{"compound": "amorphous Ge17P22Se24Te37", "method": "ML-r2SCAN+rVV10", "remark": "a learned potential made the glass", "ρ [g/cm3]": 4.61}
{"compound": "55In2O3·23.3MgO·10.9WO3·10.9HfO2 glass", "method": "ML-r2SCAN+rVV10", "remark": "a learned potential made the glass", "ρ [g/cm3]": 6.79}
{"compound": "72.4Al2O3·15.5HfO2·12.1SiO2 glass", "method": "ML-r2SCAN+rVV10", "remark": "a learned potential made the glass", "ρ [g/cm3]": 3.87}
{"compound": "amorphous Al40Sb38Mo22 oxide", "method": "ML-r2SCAN+rVV10", "remark": "a learned potential made the glass", "ρ [g/cm3]": 4.83}
{"compound": "non-crystalline Ni62Zr22Hf16", "method": "ML-r²SCAN", "remark": "a learned potential made the glass", "ρ [g/cm3]": 9.61}
{"compound": "amorphous Si61Li21Hf18 oxide", "method": "ML-r2SCAN+rVV10", "remark": "a learned potential made the glass", "ρ [g/cm3]": 3.58}
{"compound": "amorphous Ni64Cu14B22", "method": "ML-r²SCAN", "remark": "a learned potential made the glass", "ρ [g/cm3]": 8.38}
{"compound": "Sn26Si20Se15S39 glass", "method": "ML-r2SCAN+rVV10", "remark": "a learned potential made the glass", "ρ [g/cm3]": 3.57}
{"compound": "non-crystalline Fe65W19Ir16", "method": "ML-r²SCAN", "remark": "a learned potential made the glass", "ρ [g/cm3]": 12.56}
{"compound": "amorphous Y56Zr17Ga15Ti12 oxide", "method": "ML-r2SCAN+rVV10", "remark": "a learned potential made the glass", "ρ [g/cm3]": 5.11}
{"compound": "amorphous Ta68Mg32 oxide", "method": "ML-r2SCAN+rVV10", "remark": "a learned potential made the glass", "ρ [g/cm3]": 6.95}
{"compound": "Ge7Sb9Te77Se7 glass", "method": "ML-r2SCAN+rVV10", "remark": "a learned potential made the glass", "ρ [g/cm3]": 5.62}